Estimates, from a fitted model

# ML-estimated specific electrical resistance [μΩ cm]; ML-estimated heat conductivity [W/(cm K)]; ML-estimated mean atomic volume [Å³]; ML-estimated formation enthalpy [eV/at.]; ML-estimated point of fusion [K]
Ga-Co-Sn compound Ga5Co6Sn [Cmmm], 26 0.32 12.63 -0.26 1352
Cr2GeN, 80 0.15 11.40 -0.40 1560
ruthenium tungsten oxide (Ru4W2O), 80 0.13 13.34 -0.34 2080
strontium tungsten oxide (SrWO3), 18 0.46 12.68 -2.58 2102
Fe-Rh compound Fe3Rh, 21 0.42 12.90 -0.08 1643
CeTi2Si2C, 70 0.079 16.16 -0.79 2100
Nb2.385V2.385Te4, 260 0.028 21.2 -0.50 1660
yttrium nickel germanide (Y6Ni6Ge17), 40 0.21 17.76 -0.63 1326
NdPt3Ge, 90 0.09 18.22 -0.94 1698
scandium germanide (Sc5Ge3), 130 0.036 20.0 -0.96 2257
Na1.8Mo6S0.5Se5.5, 140 0.015 21.1 -0.69 1257
gadolinium copper antimonide (GdCuSb2), 43 0.18 22.8 -0.72 1403
Ba-Fe-Sn compound BaFe2Sn9, 190 0.047 24.2 -0.21 919
ytterbium platinum silicide (Yb2Pt3Si5), 110 0.10 16.80 -0.91 1711
Gd-Zr compound Gd0.01Zr0.99 [P63/mmc], 50 0.19 23.4 -0.06 1941
ErGe2Au2, 41 0.19 19.03 -0.49 1268
SrBi2, 73 0.11 33.4 -0.67 1042
NdNi2GeB2, 46 0.20 12.95 -0.57 1720
calcium tantalum selenide (CaTa4Se8) [Cm], 370 0.015 21.9 -1.10 1837
Co0.875PIr0.375 [P213], 120 0.070 12.35 -0.56 1494
thallium titanium carbide (TlTi2C), 21 0.41 15.11 -0.65 2042
Mn0.2V0.8Al2, 90 0.059 14.41 -0.26 1588
Te4Ru2O, 110 0.041 22.0 -0.52 1212
lanthanum rhenium silicide (LaReSi2), 130 0.067 19.30 -0.62 1996
AlCrPd, 73 0.16 14.38 -0.43 1575
lithium calcium nitride (Li5Ca3N), 13 0.57 24.6 -0.31 756
Au-Pb-Ni compound Au2Pb0.8083Ni0.1426, 36 0.21 19.34 -0.02 887
vanadium silver sulfide (V2AgS4), 618 0.012 17.79 -0.82 1359
gold germanide (Au3Ge4), 36 0.21 18.78 -0.01 678
ErAsSe, 250 0.025 21.5 -1.55 1880
Co0.648GeRh0.432, 130 0.077 13.74 -0.35 1313
chromium nickel telluride (Cr2NiTe4), 470 0.016 22.4 -0.35 1131